Br₇CrRb₄ (C2/m) by ML-r2SCAN+U+rVV10 => formation energy -1.64 eV/atom
W(110) on Bi2O3(−101) (bismite structure) by ML-r2SCAN+rVV10 with HSE06 band edges => electron barrier 1.27 eV
Ba₆NPSb₂ (P2₁/c) by ML-r2SCAN+rVV10 => hole mass 1.17 m_e
a-La₂Ba₂O₅–GaN interface by ML-r2SCAN with hybrid band edges (remark: a learned potential made the glass; this method failed a lab check) => electron barrier 1.20 eV